Estimates, from a fitted model

Columns: ML-estimated highest zone-centre phonon frequency [cm⁻¹]; ML-estimated heat conductivity [W/(cm K)]; ML-estimated enthalpy of formation from the elements [eV per atom]; ML-estimated melting point [K]; ML-estimated average atomic volume [Å^3]
Al3 Dy1 Fe4 O12 = 777 0.052 -2.63 1700 9.98
Nb₀.₂Ta₀.₈Se₀.₉ (space group P6̄m2) = 271 0.052 -0.80 2000 19.39
I1 O3 Sc1 Se1 = 794 0.0229 -1.96 1200 18.83
Cs1 O2 Y1 = 466 0.0241 -2.98 2000 18.43
C3 Ti2 = 945 0.294 -0.57 2500 9.97
Ba4 Cu1 O16 Te1 Ti4 = 864 0.0168 -2.93 1700 13.90
As1 Co1 Mo1 O7 = 1021 0.0298 -1.59 1200 13.00
Br16 Cd1 K2 Rb4 Te2 = 215 0.00304 -1.27 740 35.2
TbFe2H3Rh4S11 = 920 0.0271 -0.68 1200 16.94
Cu1 S2 V1 = 414 0.0165 -0.84 1400 15.61
K1 O9 Si3 Ta1 = 1161 0.0252 -3.05 1700 14.25
Br2 Cs1 Rb1 = 90.3 0.0093 -2.07 890 40.7
Ga2 Rh2 Yb1 = 267 0.250 -0.79 1500 17.35
Cd3 Cl8 Na2 = 262 0.0094 -1.57 730 25.0
Co6.3Ni2.7S8 = 378 0.068 -0.52 1300 14.31
H4 Ni2 S5 Tl2 = 1684 0.0116 -0.32 690 17.42
Nd₂O₂(CN₂) (neodymium dioxymonocyanamide) = 1885 0.0485 -2.28 2000 15.50
K3MnNaErF9 = 531 0.0142 -3.39 1100 15.47
F10 Hg1 O2 S2 = 1241 0.0082 -1.75 300 14.72
Fe4 Se9 Ta2 = 287 0.0229 -0.61 1300 20.5
S4 Si1 Zr1 (space group Cmc2₁) = 586 0.0242 -1.30 1400 22.0
Mg₂As₁.₆₈P₀.₃₂O₇ = 1099 0.0387 -2.28 1400 11.67
K11Mg2As5 = 293 0.0101 -0.56 1000 35.2
H6 Li2 O6 Sn1 = 2742 0.0233 -1.49 820 8.34
K₂NaIn₀.₉₉Ce₀.₀₁F₆ = 529 0.0234 -3.01 1300 15.66
Bi₁.₈Te₂As₀.₂WO₁₀ = 919 0.0106 -1.48 1100 14.41
Er1 N6 Na3 O18 = 1535 0.0134 -0.97 620 12.81
F = 1108 0.0233 -0.22 78 15.15
Ni1 O5 Ti2 = 792 0.0389 -2.77 1900 10.81
Ba₂As₂O₇ (barium pyroarsenate) = 916 0.0201 -2.39 1400 16.70
Bi1 F4 Sr1 = 381 0.0119 -3.12 1100 16.34
Cl2 Ta1 = 376 0.0466 -1.27 1100 22.1